At the ML-r²SCAN+rVV10 level, glassy In0.56Ga0.24Sn0.15Al0.05O1.575 (remark: a learned potential made the glass) shows a Young modulus of 114 GPa. According to ML-r²SCAN+rVV10, amorphous Ba35Sc34Si31 oxide (remark: a learned potential made the glass) has a Young modulus of 66 GPa. At the ML-r²SCAN+rVV10 level, glassy Si–C–N–H (18 at.% Si, 48 at.% C, 4 at.% N and 30 at.% H, 2.579 g/cc) (remark: a learned potential made the glass) shows a Young modulus of 239 GPa. According to ML-r²SCAN+rVV10, glassy Ag18Al19Ba9Te54 (remark: a learned potential made the glass) has a Young modulus of 32.9 GPa. At the ML-r²SCAN+rVV10 level, glassy Si0.65K0.2P0.15O1.775 (remark: a learned potential made the glass) shows a Young modulus of 41.9 GPa. At the ML-r²SCAN+rVV10 level, amorphous In45Fe35W20 oxide (remark: a learned potential made the glass) shows a Young modulus of 84 GPa. According to ML-r²SCAN+rVV10, glassy Hf0.75Mg0.16Pb0.09O1.75 (remark: a learned potential made the glass) has a Young modulus of 130 GPa. At the ML-r²SCAN+rVV10 level, glassy 96.4SiO$_2$–3.6Ta$_2$O$_5$ (mol%) (remark: a learned potential made the glass) shows a Young modulus of 67 GPa. According to ML-r²SCAN+rVV10, glassy Bi8Se34Te58 (remark: a learned potential made the glass) has a Young modulus of 18.5 GPa. At the ML-r²SCAN+rVV10 level, glassy Ta0.57Bi0.37Ge0.06O2.1 (remark: a learned potential made the glass) shows a Young modulus of 71 GPa. According to ML-r²SCAN+rVV10, glassy Zn0.45Si0.26W0.18Sn0.11O1.73 (remark: a learned potential made the glass) has a Young modulus of 71 GPa. According to ML-r2SCAN, amorphous Fe62B31W7 (remark: a learned potential made the glass; the modulus is about 15% above a fully relaxed glass's) has a Young modulus of 210 GPa. At the ML-r²SCAN+rVV10 level, glassy Ge39Si48Te13 (remark: a learned potential made the glass) shows a Young modulus of 78 GPa. At the ML-r2SCAN level, melt-quenched amorphous Cu25Ni17Ta58 (remark: a learned potential made the glass; the modulus is about 15% above a fully relaxed glass's) shows a Young modulus of 134 GPa. According to ML-r²SCAN+rVV10, glassy Si0.87B0.08Sr0.05O1.91 (remark: a learned potential made the glass) has a Young modulus of 61 GPa. At the ML-r²SCAN+rVV10 level, glassy Hf0.47Si0.3Al0.23O1.885 (remark: a learned potential made the glass) shows a Young modulus of 116 GPa. According to ML-r²SCAN+rVV10, glassy AlTeOxNy (Al:Te = 89:11, O:N = 50:50) (remark: a learned potential made the glass) has a Young modulus of 178 GPa. At the ML-r²SCAN+rVV10 level, glassy Te0.5Bi0.18La0.17Ta0.15O1.9 (remark: a learned potential made the glass) shows a Young modulus of 50.0 GPa. According to ML-r²SCAN+rVV10, glassy Bi0.64B0.36O1.5 (remark: a learned potential made the glass) has a Young modulus of 46.5 GPa. At the ML-r²SCAN+rVV10 level, glassy Zn0.56W0.24Si0.2O1.68 (remark: a learned potential made the glass) shows a Young modulus of 62 GPa. At the ML-r²SCAN+rVV10 level, glassy TaLaOxNy (Ta:La = 70:30, O:N = 50:50) (remark: a learned potential made the glass) shows a Young modulus of 112 GPa. At the ML-r²SCAN+rVV10 level, amorphous Si53Mg47 oxynitride with 47% N (remark: a learned potential made the glass) shows a Young modulus of 150 GPa. At the ML-r²SCAN+rVV10 level, glassy HfBOxNy (Hf:B = 73:27, O:N = 85:15) (remark: a learned potential made the glass) shows a Young modulus of 136 GPa. At the ML-r²SCAN+rVV10 level, glassy Ge30Si32Te38 (remark: a learned potential made the glass) shows a Young modulus of 41.0 GPa.